{"compound": "Na3SeI", "space_group": "No. 221", "method": "ML-r²SCAN + spin-orbit coupling", "valence-band linear Rashba/Dresselhaus spin-splitting coefficient [eV Å]": 0.000}
{"compound": "K2AgAuCl6", "space_group": "No. 139", "method": "ML-r²SCAN + spin-orbit coupling", "valence-band linear Rashba/Dresselhaus spin-splitting coefficient [eV Å]": 0.000}
{"compound": "CsLiCdO2", "space_group": "No. 12", "method": "ML-r²SCAN + spin-orbit coupling", "valence-band linear Rashba/Dresselhaus spin-splitting coefficient [eV Å]": 0.000}
{"compound": "RbIr2CuSe3S", "space_group": "No. 63", "method": "ML-r²SCAN + spin-orbit coupling", "valence-band linear Rashba/Dresselhaus spin-splitting coefficient [eV Å]": 0.000}
{"compound": "K8Ba3Sr3HfF24", "space_group": "No. 14", "method": "ML-r²SCAN + spin-orbit coupling", "valence-band linear Rashba/Dresselhaus spin-splitting coefficient [eV Å]": 0.000}
{"compound": "NaLi7Te8As8", "space_group": "Pnc2", "method": "ML-r²SCAN + spin-orbit coupling", "valence-band linear Rashba/Dresselhaus spin-splitting coefficient [eV Å]": 0.202}
{"compound": "C6H24F2N12O10P2", "space_group": "No. 1", "method": "ML-r²SCAN + spin-orbit coupling", "valence-band linear Rashba/Dresselhaus spin-splitting coefficient [eV Å]": 0.024}
{"compound": "MoSb2O6", "space_group": "P-1", "method": "ML-r²SCAN + spin-orbit coupling", "valence-band linear Rashba/Dresselhaus spin-splitting coefficient [eV Å]": 0.000}
{"compound": "Sn4CaS5", "space_group": "No. 79", "method": "ML-r²SCAN + spin-orbit coupling", "valence-band linear Rashba/Dresselhaus spin-splitting coefficient [eV Å]": 0.594}
{"compound": "MgGa2SnP4", "space_group": "No. 11", "method": "ML-r²SCAN + spin-orbit coupling", "valence-band linear Rashba/Dresselhaus spin-splitting coefficient [eV Å]": 0.000}
{"compound": "Cd3SiO5", "space_group": "No. 160", "method": "ML-r²SCAN + spin-orbit coupling", "valence-band linear Rashba/Dresselhaus spin-splitting coefficient [eV Å]": 0.076}
{"compound": "RbLi8MnIn7Se16", "space_group": "No. 1", "method": "ML-r²SCAN + spin-orbit coupling", "valence-band linear Rashba/Dresselhaus spin-splitting coefficient [eV Å]": 0.100}
{"compound": "YAgSe2", "space_group": "No. 14", "method": "ML-r²SCAN + spin-orbit coupling", "valence-band linear Rashba/Dresselhaus spin-splitting coefficient [eV Å]": 0.000}
{"compound": "NaAgZn2Cl6", "space_group": "No. 15", "method": "ML-r²SCAN + spin-orbit coupling", "valence-band linear Rashba/Dresselhaus spin-splitting coefficient [eV Å]": 0.000}
{"compound": "N2S3O2", "space_group": "No. 15", "method": "ML-r²SCAN + spin-orbit coupling", "valence-band linear Rashba/Dresselhaus spin-splitting coefficient [eV Å]": 0.000}
{"compound": "molybdomenite (PbSeO3)", "method": "ML-r²SCAN + spin-orbit coupling", "valence-band linear Rashba/Dresselhaus spin-splitting coefficient [eV Å]": 0.000}